Within ML-r2SCAN+rVV10, CoRuSe2 [P-4m2, No. 115] is found to have a ħω_p of 2.6 eV.